the amorphous ZrO2–Nb3Tl interface was studied in ML-r2SCAN (remark: a learned potential made the glass), where its unrelaxed work of separation equals 1.48 J/m².

Within ML-r2SCAN, the amorphous SiO2–NiCd interface (remark: a learned potential made the glass) is found to have a unrelaxed work of separation of 0.14 J/m².

Within ML-r2SCAN, the amorphous ZrO2–largely disordered LaNb interface (remark: a learned potential made the glass) is found to have a unrelaxed work of separation of 4.09 J/m².

Within ML-r2SCAN, Ta3In on amorphous HfO2 with 4.5 O/nm² between them (remark: a learned potential made the glass) is found to have a unrelaxed work of separation of 2.73 J/m².

Within ML-r2SCAN, largely disordered AlBe on amorphous ZrO2 (remark: a learned potential made the glass) is found to have a unrelaxed work of separation of 2.63 J/m².

the amorphous Al2O3–HfBe interface was studied in ML-r2SCAN (remark: a learned potential made the glass), where its unrelaxed work of separation equals 3.62 J/m².

Nb3Al on amorphous Al2O3 was studied in ML-r2SCAN (remark: a learned potential made the glass), where its unrelaxed work of separation equals 2.00 J/m².

ZnY on amorphous ZrO2 was studied in ML-r2SCAN (remark: a learned potential made the glass), where its unrelaxed work of separation equals 3.81 J/m².

Within ML-r2SCAN, the amorphous HfSiO4–crystalline WN interface (remark: a learned potential made the glass) is found to have a unrelaxed work of separation of 1.38 J/m².

the amorphous HfSiO4–largely disordered LuZr interface, interfacial oxygen 4.5 nm⁻² was studied in ML-r2SCAN (remark: a learned potential made the glass), where its unrelaxed work of separation equals 3.16 J/m².

crystalline NbAlN2 on amorphous ZrO2 was studied in ML-r2SCAN (remark: a learned potential made the glass), where its unrelaxed work of separation equals 3.12 J/m².

Within ML-r2SCAN, the amorphous SiO2–crystalline WAuN2 interface (remark: a learned potential made the glass) is found to have a unrelaxed work of separation of 0.66 J/m².

Within ML-r2SCAN, crystalline HfTaN2 on amorphous HfSiO4 with 2 O/nm² between them (remark: a learned potential made the glass) is found to have a unrelaxed work of separation of 1.63 J/m².

the amorphous ZrO2–crystalline OsRu interface was studied in ML-r2SCAN (remark: a learned potential made the glass), where its unrelaxed work of separation equals 1.75 J/m².

the amorphous Al2O3–W3Mg interface, interfacial oxygen 2 nm⁻² was studied in ML-r2SCAN (remark: a learned potential made the glass), where its unrelaxed work of separation equals 2.47 J/m².

Within ML-r2SCAN, the amorphous SiO2–crystalline NbTiN2 interface (remark: a learned potential made the glass) is found to have a unrelaxed work of separation of 0.79 J/m².

Within ML-r2SCAN, the amorphous Al2O3–crystalline Ru3Pt interface (remark: a learned potential made the glass) is found to have a unrelaxed work of separation of 1.30 J/m².

crystalline Sn3ZrN4 on amorphous ZrO2 with 2 O/nm² between them was studied in ML-r2SCAN (remark: a learned potential made the glass), where its unrelaxed work of separation equals 2.96 J/m².

largely disordered RuSr on amorphous ZrO2 with 7 O/nm² between them was studied in ML-r2SCAN (remark: a learned potential made the glass), where its unrelaxed work of separation equals 3.25 J/m².

Within ML-r2SCAN, Os3W on amorphous SiO2 (remark: a learned potential made the glass) is found to have a unrelaxed work of separation of 1.08 J/m².

Within ML-r2SCAN, the amorphous SiO2–Nb3Au interface (remark: a learned potential made the glass) is found to have a unrelaxed work of separation of 1.05 J/m².

the amorphous HfSiO4–crystalline Ti3Ru interface, interfacial oxygen 7 nm⁻² was studied in ML-r2SCAN (remark: a learned potential made the glass), where its unrelaxed work of separation equals 2.43 J/m².

Within ML-r2SCAN, the amorphous Al2O3–PdBi interface (remark: a learned potential made the glass) is found to have a unrelaxed work of separation of 0.12 J/m².

the amorphous HfO2–crystalline Hf3MoN4 interface was studied in ML-r2SCAN (remark: a learned potential made the glass), where its unrelaxed work of separation equals 2.45 J/m².